Approximate values from a learned model for possibly hypothetical materials (not calculations):

Pm-3m SrMg(111) on Pca21 ZrO2(100) by ML-r2SCAN+rVV10 with HSE06 band edges (remark: this method failed a lab check) -> electron Schottky barrier 0.80 eV
SiO2/HfO2 (amorphous, oxide dipole layer with Tb/Ta = 75/25) by ML-r2SCAN meta-GGA (remark: a learned potential made the glass; this method failed a lab check; the HfO2 is largely crystalline) -> threshold voltage shift -0.288 V
Ca4La4MgCu2 in R-3m, #166 by ML-r2SCAN meta-GGA -> estimated bandgap 0.00 eV
Tl2ZnCl4 in Cmmm, #65 by ML-r2SCAN+rVV10 -> effective mass of a hole (m*h) 0.78 mₑ